Sn4Ru5Sr4 (space group R3m, #160) by ML-DFT (r2SCAN) -> N(E_F) including spin-orbit coupling 0.54 per eV per atom
Cd3Al3As7Se5S3 (space group Pca21, #29), at 300 K by ML-r2SCAN+rVV10 -> lattice thermal diffusivity (D_lat) 1.0 mm²/s
Al3PdMgSr (space group Pmma, #51) by ML-DFT (r2SCAN) -> interband part of Im ε(ω) at a photon energy of 0.5 eV 33
Hf4N2BiO (space group P3m1) by ML-DFT (r2SCAN) -> interband part of Im ε(ω) at a photon energy of 2 eV 19
Al3Ni3O5 (space group C2/m) by ML-DFT (r2SCAN) -> absorptive part ε_2 of the interband dielectric function averaged from 800 to 2500 nm 9
ScCrRu2N (space group P6/mmm) by ML-DFT (r2SCAN) -> lightness (L*) 82
Sc2Se5O13 (space group P-1) by ML-DFT (r2SCAN) -> cell volume per atom 14 Å^3/atom
CaB2C2 (space group P4/mbm) by ML-hybrid DFT (HSE06) -> cell volume per atom 11 Å^3/atom
TaV2C (space group Cmcm) by ML-DFT (r2SCAN) -> bulk-to-shear modulus ratio 1.7
W31Pd (space group Fm-3m) by ML-DFT (r2SCAN) -> longitudinal speed of sound 5.3 km s⁻¹
Sr6InSc(BO3)6 (space group R-3), at 300 K by ML-r2SCAN+U -> wave-like tunneling share of κ_L in percent 20
TlSr2GaF8 (space group P2/m) by ML-r2SCAN shifted to the HSE06 gap -> predicted excess of the optical onset over the energy gap 0.26 eV
Hg2ZnMg16Se3S16 (space group I-42m, #121), at 300 K by ML-r2SCAN+rVV10 -> median τ_ph (heat carriers) 10 ps
Fe5Cr4Mn3Mg3Ge8 (space group I4mm, #107) by ML-DFT (r2SCAN) -> volume magnetization μ_0M 0.04 T
Cd2AlSc2LiSe4S3 (space group I-42m, #121) by ML-r2SCAN+rVV10 shifted to the HSE06 gap -> direct absorption edge (α = 1 μm⁻¹) 2.9 eV
Ti5Mg3O12 (space group C2/c, #15) by ML-r2SCAN+U shifted to the HSE06 gap -> absorption coefficient at 589 nm from direct transitions 9 per μm
Si5TiGe5 (space group C2/m, #12) by ML-DFT (r2SCAN) -> reflectance at 650 nm 46 %
Ga3Mg4LaBa4 (space group I-4m2, #119) by ML-DFT (r2SCAN) -> absorptive part ε_2 of the interband dielectric function averaged from 800 to 2500 nm 35
Na8PbO6 (space group R-3), at 300 K by ML-DFT (r2SCAN) -> κ_lat (grain size 100 nm) 2.2 W m⁻¹ K⁻¹
PtCs2Br2Cl4 (space group I4/mmm, #139) by ML-r2SCAN+rVV10 -> in-plane electron effective mass m*_ab 0.8 mₑ
ZnPtB2O6 (space group R-3, #148), at 300 K by ML-DFT (r2SCAN) -> c-axis lattice thermal conductivity 11 W m⁻¹ K⁻¹
MnDyY2Si2 (space group P-43m, #215) by ML-DFT (r2SCAN) -> interband part of Im ε(ω) at a photon energy of 1 eV 22
BiCu5Ag6 (space group P3m1, #156) by ML-DFT (r2SCAN) -> smallest intraband plasma frequency 4.7 eV
Mo4Ta3Ti (space group P4/mmm, #123) by ML-DFT (r2SCAN) -> interband part of Im ε(ω) at a photon energy of 1.5 eV 17